Surrogate-model predictions

Formula  Space group  Case  Functional  Result
zinc-blende GaAs  -  tungsten-strontium pair (WGa–SrGa)  estimated hybrid DFT (HSE06)  pairing energy for (Sr_Ga-W_Ga)[2+] from Sr_Ga[1-] + W_Ga[3+] (energy cost of separating the pair) 0.89 eV
m-HfO2  -  nitrogen-cadmium pair (N_i–Cd_Hf)  estimated hybrid DFT (HSE06)  pairing energy for Fermi level at the conduction band minimum (energy cost of separating the pair) -0.95 eV
wurtzite AlN  P63mc  C on N's site next to La on Al's site  estimated hybrid DFT (HSE06)  pairing energy for neutral defects (energy cost of separating the pair) 0.79 eV
zircon (ZrSiO4)  -  nitrogen-carbon pair (NO–CO)  ML-estimated hybrid DFT (HSE06)  pairing energy for (C_O-N_O)[3+] from C_O[3+] + N_O[0] (energy cost of separating the pair) 4.24 eV
α-Al2O3  R-3c  interstitial Cl next to interstitial F  surrogate hybrid DFT (HSE06)  pairing energy for Fermi level in the middle of the gap (energy cost of separating the pair) 0.59 eV
zinc-blende BN  -  iron-carbon pair (Fe_i–C_B)  ML-estimated hybrid DFT (HSE06)  pairing energy for (C_B-Fe_i)[1+] from C_B[1+] + Fe_i[0] (energy cost of separating the pair) 0.81 eV
α-quartz SiO2  P3221  vacancy of Si next to interstitial Na  ML-predicted hybrid DFT (HSE06)  pairing energy for Fermi level at the conduction band minimum (energy cost of separating the pair) 3.38 eV
monoclinic ZrHfO4  Pc  vacancy-hafnium pair (VHf–HfO), an ordered alloy  ML-hybrid DFT (HSE06)  pairing energy for (Hf_O-V_Hf)[2-] from Hf_O[2+] + V_Hf[4-] (energy cost of separating the pair) 4.04 eV
MgO  Fm-3m  B on Mg's site next to interstitial C  estimated hybrid DFT (HSE06)  pairing energy for (B_Mg-C_i)[2+] from B_Mg[1+] + C_i[1+] (energy cost of separating the pair) 2.52 eV
InGaZnO4  P2/m  interstitial Be next to interstitial O, an ordered alloy  ML-hybrid DFT (HSE06)  pairing energy for (Be_i-O_i)[0] from Be_i[2+] + O_i[2-] (energy cost of separating the pair) 2.67 eV
tetragonal rutile SnO2  -  silicon-niobium pair (SiSn–NbSn)  ML-predicted hybrid DFT (HSE06)  pairing energy for neutral defects (energy cost of separating the pair) 0.23 eV
wurtzite GaN  P63mc  Fe on Ga's site next to Ti on Ga's site  surrogate hybrid DFT (HSE06)  pairing energy for (Fe_Ga-Ti_Ga)[0] from Fe_Ga[1-] + Ti_Ga[1+] (energy cost of separating the pair) 0.71 eV
4H-SiC  P6_3mc  vacancy-phosphorus pair (VSi–PSi)  ML-estimated hybrid DFT (HSE06)  pairing energy for neutral defects (energy cost of separating the pair) 2.51 eV
diamond cubic Si  -  hydrogen-iron pair (H_i–Fe_i)  ML-estimated hybrid DFT (HSE06)  pairing energy for neutral defects (energy cost of separating the pair) 1.61 eV
2H-WSe2  -  hydrogen-beryllium pair (H_i–Be_W)  estimated hybrid DFT (HSE06)  pairing energy for (Be_W-H_i)[1-] from Be_W[2-] + H_i[1+] (energy cost of separating the pair) 1.36 eV
bixbyite In2O3  Ia-3  Mo on In's site next to Mo on In's site  estimated hybrid DFT (HSE06)  pairing energy for (Mo_In-Mo_In)[4+] from Mo_In[2+] + Mo_In[2+] (energy cost of separating the pair) -1.11 eV
zircon-type HfSiO4  -  cobalt-potassium pair (Co_i–K_Hf)  estimated hybrid DFT (HSE06)  pairing energy for (K_Hf-Co_i)[1-] from K_Hf[3-] + Co_i[2+] (energy cost of separating the pair) 2.92 eV
zinc-blende InP  F-43m  zirconium-gallium pair (ZrIn–GaP)  ML-predicted hybrid DFT (HSE06)  pairing energy for (Ga_P-Zr_In)[1-] from Ga_P[2-] + Zr_In[1+] (energy cost of separating the pair) 0.85 eV
CuAu-type GaInAs2  -  chromium-strontium pair (Cr_i–Sr_In), an ordered alloy  ML-estimated hybrid DFT (HSE06)  pairing energy for neutral defects (energy cost of separating the pair) 1.1 eV
α-CaF2  -  tin-silicon pair (SnCa–SiF)  estimated hybrid DFT (HSE06)  pairing energy for neutral defects (energy cost of separating the pair) 3.93 eV
A-La2O3  -  titanium-rhenium pair (TiLa–ReLa)  surrogate hybrid DFT (HSE06)  pairing energy for (Re_La-Ti_La)[0] from Re_La[0] + Ti_La[0] (energy cost of separating the pair) 0.52 eV
monoclinic ZrO2  P21/c  Nb on Zr's site next to interstitial Cl  ML-estimated hybrid DFT (HSE06)  pairing energy for (Nb_Zr-Cl_i)[2-] from Nb_Zr[1-] + Cl_i[1-] (energy cost of separating the pair) 0.23 eV
2H-WS2  P63/mmc  Cd on W's site next to Sc on W's site  surrogate hybrid DFT (HSE06)  pairing energy for neutral defects (energy cost of separating the pair) 0.7 eV
β-Si3N4  -  oxygen-yttrium pair (O_i–Y_Si)  surrogate hybrid DFT (HSE06)  pairing energy for (Y_Si-O_i)[1-] from Y_Si[1-] + O_i[0] (energy cost of separating the pair) 1.01 eV
β-Ga2O3  C2/m  nickel-carbon pair (Ni_i–C_O)  ML-hybrid DFT (HSE06)  pairing energy for (C_O-Ni_i)[2-] from C_O[2-] + Ni_i[0] (energy cost of separating the pair) 0.96 eV